Estimated by a model fitted to DFT

At the surrogate HSE06 level, the Cr interstitial in the first coordination shell of the Pt-on-Ge substitution in Ge-I (remark: shallow levels aren't counted) shows a (0/-1) level measured from the valence band maximum of 0.73 eV.
According to ML-HSE06, the Sc-on-Al substitution next to an extra Li atom between lattice sites in wurtzite AlN in P63mc (remark: shallow levels aren't counted) has a +1/-1 thermodynamic level (from VBM) of 5.18 eV.
According to ML-predicted HSE06, the Mg-on-Si substitution as a nearest neighbour of the Sc-on-Zr substitution in ZrSiO4 in I41/amd (remark: shallow levels aren't counted) has a ε(-1/-2) referenced to the valence band edge of 1.9 eV.
According to ML-predicted HSE06, the C_Ga-Mn_i complex in wurtzite GaN (remark: shallow levels aren't counted) has a +3/+2 level, VBM-referenced of 0.85 eV.
At the ML-estimated HSE06 level, the Mg-on-Hf substitution next to interstitial Co in monoclinic HfO2 (remark: shallow levels aren't counted) shows a transition level for -1/-2 relative to the VBM of 4.62 eV.
At the estimated HSE06 level, Fe on Zr's site next to Na on Zr's site in Hf0.5Zr0.5O2 in hafnia's polar orthorhombic form, with Hf and Zr in alternate (001) planes (remark: shallow levels aren't counted) shows a ε(-2/-4) referenced to the valence band edge of 1.94 eV.
At the estimated HSE06 level, a single B vacancy directly beside an interstitial O atom in zinc-blende BAs (remark: shallow levels aren't counted) shows a transition level above valence band (+1/0) of 0.02 eV.
According to estimated HSE06, the nearest-neighbour pair of one Zn atom in place of a host Y atom and one Mo atom in place of a host Y atom in bixbyite Y2O3 (remark: shallow levels aren't counted) has a transition level for -2/-3 relative to the VBM of 5.42 eV.